# ML estimates (not simulated directly)

When an amorphous SiO2/HfO2 gate stack with 10.9×10¹⁴ cations/cm² in its PoO_x dipole layer is calculated with ML-r²SCAN (remark: a learned potential made the glass; this method failed a lab check; the HfO2 is largely crystalline), the ΔVt is -0.844 V. We ran ML-r2SCAN+rVV10 with HSE06 band edges on Nb (110) deposited on WO3 (001) and found that its n-type SBH is 0.00 eV. When Bi4Ti5GeO18 [P-1, no. 2] is calculated with ML-HSEsol, the estimated bandgap is 3.76 eV. When Ti (0001) deposited on Ta3N5 (011) is calculated with ML-r2SCAN+rVV10 (remark: this method failed a lab check), the reversible work per unit area to separate the interface into two free surfaces is 3.73 J m⁻². We ran ML-r2SCAN+rVV10 on Cr2Se2S [C2/c] and found that its isotope-pure κ_ph at T = 300 K, averaged over directions (BTE, r2SCAN) is 9.9 W/m·K. We ran an ML model of the study of a defect (r2SCAN, against HSE06's band edges) on a H interstitial defect (H_i) in BaSrO2 [R-3m, no. 166] (remark: further charges may be stable) and found that its E_f(defect) at E_F = (E_V + E_C)/2 for the most favorable chemical potentials is 0.50 eV. When KFePt3O8 [P42/m, no. 84] is calculated with ML-r2SCANh, the ion-clamped dielectric constant is 5.65. We ran ML-r2SCAN+rVV10 on V (110) deposited on V-terminated VB2 (0001) (remark: this method failed a lab check) and found that its reversible work per unit area to separate the interface into two free surfaces is 5.68 J m⁻². When Sr2CaMg6 [P6/mmm, no. 191] is calculated with ML-r²SCAN, the formation enthalpy is -0.03 eV per atom. We ran ML-r²SCAN on Au2SnZn [P6/m, no. 175] and found that its bare plasma frequency ω_pl is 5.88 eV. We ran ML-r²SCAN on a (001)-oriented surface of Al2MoS [P4/mmm, no. 123] and found that its E_surf is 0.27 J m⁻². We ran ML-r²SCAN on a (110)-oriented surface of Ir2NiPt3 [Pmm2, no. 25] and found that its E_surf is 1.98 J m⁻². We ran ML-r²SCAN on the ZrO2–crystalline Cd3AlN4 interface (remark: a learned potential made the glass; this method failed a lab check) and found that its metal gate effective work function is 4.00 eV. When Ba16Dy3Nb12InO48 [Pnnm, no. 58] is calculated with ML-r²SCAN, the compression modulus is 139 GPa. When Mn(ZnF4)2 [Pnma, no. 62] is calculated with ML-HSE06, the estimated bandgap is 3.70 eV. When Ba2InNbS6 [R-3m, no. 166] is calculated with ML-HSE06, the estimated bandgap is 0.61 eV. When C2/m MnPS3 (001) on a R-3m KHoS2 (0001) substrate is calculated with ML-r2SCAN+rVV10 with HSE06 band edges (remark: 4f levels left out), the band offset VBM(MnPS3) − VBM(KHoS2) is -2.28 eV. When a (100)-oriented surface of KLa7Sc4Nb4O24 [P-43m, no. 215] is calculated with ML-r²SCAN, the E_surf is 1.17 J m⁻². We ran ML-r²SCAN on Os3Ni on amorphous Al2O3 (remark: a learned potential made the glass; this method failed a lab check) and found that its metal gate effective work function is 4.56 eV. When AlYO3 in contact with 1L-MoS2 is calculated with ML-r2SCAN with hybrid band edges (remark: a learned potential made the glass; this method failed a lab check), the CBO (barrier for electrons) is 3.13 eV. We ran ML-r²SCAN on a TiAl contact to AlGaN2 (000-1) and found that its γ_int is -0.69 J m⁻². We ran ML-r²SCAN on amorphous Mg0.52Zr0.48 (remark: a learned potential made the glass) and found that its energy of formation is 0.11 eV per atom. When BaGa2Sb2O7 [C2, no. 5] is calculated with ML-r2SCAN+rVV10 (remark: without LO-TO splitting), the highest-frequency Γ mode without LO–TO splitting is 847 cm-1. When a (010)-oriented surface of Cd2OSe [Cmc21, no. 36] is calculated with ML-r²SCAN, the E_surf is 0.38 J m⁻².